{"formula": "Y2C on AlGaSb2(001)", "xc": "ML-r²SCAN", "interface energy [J/m²]": -0.88}
{"formula": "TiSi2 on N-terminated diamond(110)", "xc": "ML-r²SCAN", "interface energy [J/m²]": 4.77}